Estimated by a model fitted to DFT

[estimated r2SCAN+rVV10] P4/mmm FePt(100) on I4/mcm V5Si3(110): work of separation = 5 J/m²
[estimated r2SCAN+rVV10] Pnma PdSi (011)/P-3m1 CaZn2As2 (0001) (remark: this method failed a lab check: work of separation): work of separation = 1.3 J/m²
[estimated r2SCAN+rVV10] Fm-3m Pt (111)/I4/mmm Pt2Si (100): work of separation = 3.6 J/m²
[estimated r2SCAN+rVV10] Au (001) on AlF3 (11−20) (remark: this method failed a lab check: a work of adhesion's change between two substrates): work of separation = 0.3 J/m²